{"compound": "crystalline CaAlC2/a-Al2O3, interfacial oxygen 2 nm⁻²", "method": "ML-DFT-r2SCAN", "remark": "a learned potential made the glass; this method failed a lab check", "effective workfunction Φ_eff [eV]": 3.3}
{"compound": "Rb2KLaCl6", "space_group": "P1", "method": "ML-r²SCAN+rVV10", "K_0 [GPa]": 16}